Output of a DFT surrogate for real and hypothetical materials

compound; functional; free energy of grain boundary segregation [eV]
Mg solute in Cu at 700 K; ML-r²SCAN; -0.45
Y in Al at 750 K; ML-r²SCAN; -0.91
Mg solute in Pt at 850 K; ML-r²SCAN; 0.05
Te solute in Ir at 500 K; ML-r²SCAN; -1.35
Bi in Cu at 450 K; ML-r²SCAN; -1.05
W in Al at 550 K; ML-r²SCAN; -0.36
Br in Au at 750 K; ML-r²SCAN; -0.54
Nb in Ir at 450 K; ML-r²SCAN; -0.36